The In_Se + Se_In antisite pair in ScAl3In6Bi2Se3 in Amm2, #38 (charge: 0) was studied in ML-r2SCAN+rVV10, where its antisite pair formation energy (nearby sites) equals 1.3 eV.
The Si_Ti + Ti_Si antisite pair in TiSi2 in Fddd, #70 (charge: 0) was studied in ML-r2SCAN, where its antisite pair formation energy (nearby sites) equals 4.0 eV.